Surrogate-model predictions

fcc Au(110)/tetragonal YB4(110) was studied in estimated r2SCAN+rVV10, where its interfacial work of separation equals 3.39 J m-2.
I-42m Cu2CdSiTe4(001) on P3121 BaZnO2(01-12) was studied in estimated r2SCAN+rVV10, where its interfacial work of separation equals 0.9 J m-2.
tetragonal Hf5Te4(110)/cubic LaNi2(100) was studied in estimated r2SCAN+rVV10, where its interfacial work of separation equals 1.94 J m-2.
monoclinic As2Te3(001)/InSe(0001) (P-6m2) was studied in estimated r2SCAN+rVV10, where its interfacial work of separation equals 0.24 J m-2.
Within estimated r2SCAN+rVV10, P4/mmm BaNb7O9(001) on Fm-3m PbS(100) (remark: this method failed a lab check: work of separation) is found to have an interfacial work of separation of 1.24 J m-2.
Rh(111) on GeO2(101) (rutile structure) was studied in estimated r2SCAN+rVV10 (remark: this method failed a lab check: a work of adhesion's change between two substrates), where its interfacial work of separation equals 1.68 J m-2.
Within estimated r2SCAN+rVV10, Pm-3m TaIr3(100) on P63mc PbI2(0001) (remark: this method failed a lab check: work of separation) is found to have an interfacial work of separation of 1.19 J m-2.
Within estimated r2SCAN+rVV10, cubic Cs2PbCl6(110)/cubic La2Hf2O7(110) is found to have an interfacial work of separation of 0.75 J m-2.
Within estimated r2SCAN+rVV10, tetragonal NbAs(001)/tetragonal BPO4(100) (remark: this method failed a lab check: work of separation) is found to have an interfacial work of separation of 1.14 J m-2.
Within estimated r2SCAN+rVV10, cubic BeSe(111)A/rhombohedral BaTiF6(11-20) is found to have an interfacial work of separation of 0.59 J m-2.
the Bi(0001)/rock salt-type TaN(001) interface was studied in estimated r2SCAN+rVV10 (remark: this method has passed no lab check, and failed one on pairs that react), where its interfacial work of separation equals 1.01 J m-2.
Within estimated r2SCAN+rVV10, CrB-type TaB(111)/tetragonal ScVO4(101) (remark: this method failed a lab check: work of separation) is found to have an interfacial work of separation of 1.91 J m-2.
Im-3m Ta(100) on P42/mnm TiO2(100) was studied in estimated r2SCAN+rVV10 (remark: this method failed a lab check: work of separation), where its interfacial work of separation equals 2.49 J m-2.
cubic ZrRh3(100)/fcc Au(110) was studied in estimated r2SCAN+rVV10, where its interfacial work of separation equals 3.78 J m-2.
cubic FeCo(110)/hexagonal SrAgP(10-10) was studied in estimated r2SCAN+rVV10 (remark: this method failed a lab check: work of separation), where its interfacial work of separation equals 1.7 J m-2.
P63/mmc CaIn2P2(10-10) on Fm-3m NaBr(100) was studied in estimated r2SCAN+rVV10, where its interfacial work of separation equals 0.35 J m-2.